LuCl₂ (No. 61), for T = 300 K
functional: ML-r2SCAN
k_L (no isotope scattering): 1.7 W/(m·K)